Panel (b): Al1 C1 Sm3, room-temperature ML-estimated Debye θ 345 K.
At room temperature, BaRu2 has an ML-estimated Debye temperature θ_D of 136 K.
The ML-estimated θ_D of Si4Mo2Sb4O23 is close to 448 K.
YPd2Sn0.8Ge0.2? ML-estimated Debye temperature is 216 K.